Approximate values from a learned model (not first-principles results)

Os-Pd-Al compound Os₂PdAl₈ (Immm, orthorhombic)
functional: ML-r²SCAN
plasma frequency: 3.50 eV

Hf(0001)/LiNbO₃(112̄0) (lithium niobate structure) interface
functional: ML-r²SCAN+rVV10 with HSE06 band edges
φ_Bn: 0.67 eV